ML estimates (not calculations).

orthorhombic Al2GeO5 [Cmcm, no. 63], point defect H_i by ML-r²SCAN with HSE06 band edges (remark: further charges may be stable) => charge-state transition level (0/−1) referenced to the VBM 4.70 eV
tetragonal HfPdC2 (110) [P4/mmm, no. 123] by ML-r²SCAN => energy of nitrogen adsorption with the regularized-restored SCAN (r²SCAN) functional -0.49 eV
tetragonal hafnium germanate (HfGeO4) [I4_1/a, no. 88], point defect V_Ge, under the most favorable growth conditions for the defect by ML-r²SCAN with HSE06 band edges (remark: further charges may be stable) => formation energy with the Fermi level at midgap 3.99 eV
monoclinic NaCrP2S6 [Cm, no. 8] by ML-r²SCAN (remark: without LO-TO splitting) => highest phonon wavenumber at q = 0 (without LO–TO splitting) 614 1/cm
interface between Zn3W and a-SiO2 by ML-r²SCAN (remark: a learned potential made the glass) => unrelaxed work of separation 0.24 J/m^2
Pb0.5Ca0.5SnO3/BiY0.5Al0.5O3 heterostructure on SrTiO3(001) by an ML model of a dielectric-dependent hybrid+SOC (remark: this method failed a lab check) => valence band offset of Ca0.5Pb0.5SnO3 with respect to BiAl0.5Y0.5O3 0.23 eV
trigonal SrSiV2O8 [P-3m1, no. 164], Si and V on each other's sites, charge: 0 by ML-r²SCAN => formation energy of a pair of neighbouring anti-site defects 1.52 eV
NaLaOs2O6 [R3] by ML-HSE06 => estimated bandgap energy 0.81 eV
1L-ZrNCl/VN(100) interface by ML-r²SCAN+rVV10 => unrelaxed work of separation W_sep 0.54 J/m^2
orthorhombic Zr2TiN2 [Immm, no. 71] by ML-r²SCAN => estimated bandgap energy 0.00 eV
a-Al0.63Si0.27Ta0.1O1.73 by ML-HSE06 (remark: a learned potential made the glass) => estimated band gap including tail states 5.26 eV
Sn(100)/Bi2O3(010) stack by ML-r²SCAN+rVV10 with HSE06 band edges => n-type Schottky barrier 1.03 eV
1L-SnS2/HfSiS interface by ML-r²SCAN+rVV10 with HSE06 band edges (remark: this method failed a lab check) => n-type Schottky barrier 0.25 eV
hexagonal RbUSe2 [P6_3/mmc, no. 194] by ML-r²SCAN+rVV10 => hole effective mass 2.18 m₀
orthorhombic Sr3RhSn3 [Imm2, no. 44] by ML-r²SCAN => bare plasma frequency ω_pl 2.58 eV
rhombohedral Nb5Pb2Te2 [R-3, no. 148] by ML-r²SCAN+rVV10 => G 34.4 GPa
cubic BaSnO3(100) covered by cubic Ba2MgWO6(111) by ML-r²SCAN+rVV10 with HSE06 band edges => valence band offset of Ba2MgWO6 with respect to BaSnO3 -0.09 eV
tetragonal HfBeAl2 [P4/mmm, no. 123] by ML-r²SCAN => bare plasma frequency ω_pl 5.78 eV
In0.25Ga0.75As0.0625Sb0.9375/Al0.8125Ga0.1875As0.1875Sb0.8125 heterostructure on GaSb(001) by ML-HSE06+SOC (remark: this method failed a lab check) => conduction band offset of Al0.8125Ga0.1875As0.1875Sb0.8125 with respect to In0.25Ga0.75As0.0625Sb0.9375 0.55 eV
monoclinic YV2N2 (101) [C2/m, no. 12] by ML-r²SCAN => WF 2.91 eV
orthorhombic SrP6N12H4 [Fmm2, no. 42] by ML-HSE06 => estimated bandgap energy 5.99 eV
Nb6C5/c-BN(001) Schottky junction by ML-r²SCAN => interface energy per unit area 4.46 J/m^2
NbMnCoAl [F-43m] by ML-r²SCAN (remark: without LO-TO splitting) => highest phonon wavenumber at q = 0 (without LO–TO splitting) 338 1/cm
tetragonal ScAg2SnBiS3 [I4/m, no. 87] by ML-r²SCAN => direction-averaged phonon thermal conductivity of the isotopically pure crystal at 300 K from the Boltzmann transport equation with r2SCAN 0.65 W/mK